Nb8Mo2Se9S2O9 (space group No. 160) by ML-r2SCAN+rVV10 -> formation energy -1.73 eV/atom
NdZr2Ag (space group P4mm) by ML-r²SCAN -> formation energy -0.05 eV/atom
CuPdAsO6 (space group P-31c) by ML-GGA-PBEsol -> formation energy -0.71 eV/atom
SrLu2O4 (space group No. 227) by ML-r²SCAN -> formation energy -3.58 eV/atom